{"formula": "AgAs15O40", "sg": "C2", "xc": "ML-HSE06", "predicted bandgap [eV]": 1.95}
{"formula": "monoclinic RaNp(AsO4)2", "sg": "No. 15", "xc": "ML-HSE06", "predicted bandgap [eV]": 3.73}